ML-estimated photoelectric threshold of SnSmKF$_{6}$ is 7.24 electronvolts at RT.